Machine-learning estimates, not calculations

rhombohedral Tl2O (0001) with an AlB2-type YSi2 (11-20) overlayer; ML-r2SCAN+rVV10 (remark: this method failed a lab check: work of separation); work of separation 0.52 J/m²
perovskite NdRhO3 (100) with an orthorhombic Ru4Si3 (001) overlayer; ML-r2SCAN+rVV10 (remark: this method failed a lab check: work of separation); work of separation 3.17 J/m²